Neural-network predictions for known or invented materials.

* orthorhombic Hf3S3N2 (Cmcm), (041) face: ML-DFT-r2SCAN specific surface energy 0.79 J m-2